Crystal & Space group & Functional & E$_f$ [eV/atom] \\
\hline
YTc3Si & P4/nmm & ML-r2SCAN+rVV10 & -0.45 \\